Surrogate-model predictions

Fe on the Al sublattice in the first coordination shell of the Li_Al substitutional defect in θ-Al2O3 was studied in ML-predicted HSE06 (remark: shallow levels aren't counted), where its distance of the -2/-3 level below the conduction band equals 1.4 eV.

Within ML-estimated HSE06, one F atom in an interstitial position with Ta occupying one Hf site as its nearest neighbour in HfZrO4 in Pc (an ordered alloy) (remark: shallow levels aren't counted) is found to have a depth of the -2/-4 level below the CBM of 0.36 eV.

Within surrogate HSE06, the nearest-neighbour configuration of Ge substituting for Zr and substitutional S on the O site in monoclinic ZrO2 in P21/c (remark: shallow levels aren't counted) is found to have a distance of the +2/0 level below the conduction band of 3.21 eV.

Within surrogate HSE06, carbon substituting for silicon next to lanthanum replacing a silicon atom in Si2N2O in Cmc21 (remark: shallow levels aren't counted) is found to have a E_C − ε(0/-1) of 4.67 eV.